Estimates from a network trained on simulations for real and hypothetical materials.

Task: estimate the ML-r²SCAN on a learned potential's paths result for O migration by the vacancy mechanism in Sc5ON4 in Immm (path: the easiest).
Answer: migration barrier 3.6 eV

Task: estimate the ML-HSE06 hybrid DFT result for H in an interstitial position in TaCoS4 in No. 8 (remark: further charges may be stable).
Answer: (0/-) thermodynamic transition level above the valence band edge 1.1 eV

Task: estimate the ML model of a dielectric-dependent hybrid + SOC result for the SrZrO3/PbSnO3 heterojunction on a (001) LaScO3 substrate (remark: this method failed a lab check).
Answer: conduction band offset ΔEc (positive if lower in SrZrO3) -1.8 eV

Q: What does ML-r²SCAN+rVV10 with HSE06 band edges give for a native La interstitial in CuLaBaS3 in No. 63 (at the defect's most favorable μ limit) (remark: further charges may be stable)?
A: The E_form (EF at midgap) is 3.4 eV.

Task: estimate the ML-r²SCAN+rVV10 with HSE06 band edges result for Ni(001) bonded to orthorhombic perovskite-type CaZrO3(001).
Answer: Schottky barrier Φn 1.9 eV

Q: What does an ML model of a dielectric-dependent hybrid + SOC give for the KNbO3/CaTiO3 heterojunction on a (001) YScO3 substrate (remark: this method failed a lab check)?
A: The valence band offset ΔEv (positive if lower in CaTiO3) is 0.0 eV.

Q: What does ML-r²SCAN+rVV10 give for PdSiTe3 in No. 12?
A: The electron effective mass is 0.4 m0.

Q: What does ML-r2SCAN meta-GGA give for a Ni2Si contact on ZnTe(110)?
A: The interfacial energy γ is 1.6 J/m2.

Q: What does ML-r2SCAN meta-GGA give for Cu and In on each other's sites in CuIn2S4 in Fd-3m (charge: 0)?
A: The E_f (close antisite pair) is 0.7 eV.

Q: What does ML-r²SCAN+rVV10 give for Ti2H13C13NO in No. 62?
A: The ΔEf is -0.2 eV atom⁻¹.

Task: estimate the ML-r2SCAN meta-GGA result for Pd3PtAu2 in P4/mmm.
Answer: ΔEf -0.1 eV atom⁻¹

Q: What does ML-r²SCAN+rVV10 give for Fd-3m HfMo2(100) with a F-43m GaSb(100) overlayer (remark: this method failed a lab check)?
A: The work of separation is 3.5 J/m2.

Q: What does ML-r²SCAN+rVV10 with HSE06 band edges give for W(110) bonded to scheelite-type CaWO4(112)?
A: The Schottky barrier Φn is 1.3 eV.

Task: estimate the ML-RPBE result for the (100) surface of SnTb2S4 in No. 10.
Answer: adsorption energy of atomic nitrogen at the GGA-RPBE level 1.8 eV

Task: estimate the ML model of the study of a defect (r²SCAN, against HSE06's band edges) result for Te on P's site in BeSiAsP in Cc (remark: further charges may be stable).
Answer: ΔEf of the defect at midgap under optimal growth conditions for its formation 1.1 eV

Task: estimate the ML-r2SCAN meta-GGA result for amorphous (K2O)0.227(ZrO2)0.429(TiO2)0.344 (remark: a learned potential made the glass).
Answer: static relative permittivity εr 15